ML-DFT-r2SCAN predicts that a (100)-oriented surface of ZnScSnN3 (Pnnm) has a VBM depth below vacuum of 4.91 eV.
ML-DFT-r2SCAN predicts that the (11-20) surface of Bi6SeO12 (R-3) has a VBM depth below vacuum of 5.00 eV.
ML-r2SCAN+rVV10 gives a (010)-oriented surface of BeFeAu2Se4 (Ibam) a VBM depth below vacuum of 5.50 eV.
ML-DFT-r2SCAN predicts that a (11-20)-oriented surface of GeSi2N4 (R-3) has a VBM depth below vacuum of 5.64 eV.
ML-r2SCAN+rVV10 gives a (001)-oriented surface of MgPdS3 (P21/c) a VBM depth below vacuum of 5.58 eV.
ML-DFT-r2SCAN gives the (30-4) surface of RbSrGeO3(OH) (P21) a VBM depth below vacuum of 4.96 eV.
ML-DFT-r2SCAN gives a (111)-oriented surface of NaY3F10 (Fm-3m) a VBM depth below vacuum of 8.87 eV.
ML-DFT-r2SCAN predicts that a (102)-oriented surface of YZnSbO (P4/nmm) has a VBM depth below vacuum of 3.62 eV.
ML-DFT-r2SCAN predicts that a (021)-oriented surface of Mg3BaO4 (Cmmm) has a VBM depth below vacuum of 3.75 eV.
ML-DFT-r2SCAN predicts that a (110)-oriented surface of Ba2SrCo2O6 (C2/m) has a VBM depth below vacuum of 3.42 eV.
ML-DFT-r2SCAN gives a (001)-oriented surface of TlPb2InSe4 (C2/m) a VBM depth below vacuum of 4.41 eV.
ML-r2SCAN+U+rVV10 gives a (010)-oriented surface of Sr2Si3O9 (Cc) a VBM depth below vacuum of 5.58 eV.
ML-r2SCAN+U+rVV10 predicts that a (013)-oriented surface of Al19CrO30 (P1) has a VBM depth below vacuum of 6.13 eV.
ML-DFT-r2SCAN gives a (10-11)-oriented surface of AIS (AgInS2) (R-3m) a VBM depth below vacuum of 5.67 eV.
ML-r2SCAN+rVV10 predicts that a (001)-oriented surface of Rb2LaUTe4 (P2/m) has a VBM depth below vacuum of 1.40 eV.
ML-r2SCAN+rVV10 gives the (11-29) surface of TeBr2 (R-3m) a VBM depth below vacuum of 6.33 eV.